Properties predicted by machine learning for known or invented materials (not simulated directly)

At the ML-DFT-r2SCAN level, the PdOsO$_4$ (100) surface (No. 65) shows a ΔE_NH$_3$* (r2SCAN) of -1.52 eV.
According to ML-r2SCAN+rVV10, CuZn(110) on LiF(110) (rock salt structure) (remark: this method failed a lab check) has a reversible work per unit area to separate the interface into two free surfaces of 0.48 J/m².
According to ML-DFT-r2SCAN, Sc9Al5Cu2Ni (P4/mmm) has a heat of formation of -0.41 eV per atom.
At the ML-DFT-r2SCAN level, VIr$_3$Ga$_2$ (No. 123) shows a modulus of rigidity (G) of 112 GPa.
According to ML-r2SCAN+rVV10, the VAgP$_2$Se$_6$ bilayer (remark: this method failed a lab check) has an energy per unit area required to separate the layers of 0.263 J/m².
At the ML model of a dielectric-dependent hybrid+SOC level, a K$_{0.5}$Na$_{0.5}$Ta$_{0.5}$Sb$_{0.5}$O$_3$/NaSbO$_3$ heterostructure (substrate: SrTiO$_3$(001)) (remark: this method failed a lab check) shows a conduction-band offset (NaSbO$_3$ minus K$_{0.5}$Na$_{0.5}$Ta$_{0.5}$Sb$_{0.5}$O$_3$) of -2.37 eV.
At the ML-DFT-r2SCAN level, Ta$_2$Ru$_4$SnGe (No. 123) shows a modulus of rigidity (G) of 87 GPa.
According to ML-DFT-r2SCAN, Ba$_3$LiGaSn$_4$O$_{13}$ (No. 63) has an electron effective mass m* of 0.35 m0.
At the ML-DFT-r2SCAN level, Hf$_{0.39}$Te$_{0.36}$Sn$_{0.2}$La$_{0.05}$O$_{1.98}$ glass (remark: a learned potential made the glass) shows a static relative permittivity ε$_r$ of 16.6.
At the ML-r2SCAN+rVV10 level, Te$_{0.79}$Se$_{0.16}$As$_{0.05}$ glass (remark: a learned potential made the glass) shows an elastic modulus (E) of 18.2 GPa.
At the ML-r2SCAN+rVV10 with HSE06 band edges level, Rh(001)/BaO(110) shows a Schottky barrier height for electrons of 1.01 eV.
According to ML-DFT-HSE06, BaSr$_3$Pu$_4$Cu$_4$S$_{12}$ (No. 6) has a predicted band gap E$_g$ of 1.41 eV.
According to ML-DFT-r2SCAN, the BeCr$_2$Si$_2$ (001) surface (No. 139) has a WF of 4.41 eV.
At the ML-DFT-HSE06 level, the ZnSiAs$_2$ (110) surface (No. 122) (from the bulk band edges) shows an ionization potential (IP) of 5.40 eV.
According to ML-DFT-HSE06, ZrTiVO6 (C2/m) has an ion-clamped dielectric constant of 4.95.
According to an ML model of a dielectric-dependent hybrid+SOC, LaGaO3/PbHf0.5Ti0.5O3 on KTaO3(001) (remark: this method failed a lab check) has a valence-band offset (LaGaO$_3$ minus PbHf$_{0.5}$Ti$_{0.5}$O$_3$) of -1.01 eV.